Estimated by a model fitted to DFT

Q: What does ML-predicted HSE06 hybrid DFT give for Ti on Ga's site next to interstitial H in zinc-blende GaAs (F-43m) (remark: shallow levels aren't counted)?
A: The (2+/+) double donor level above the valence band is 0.24 eV.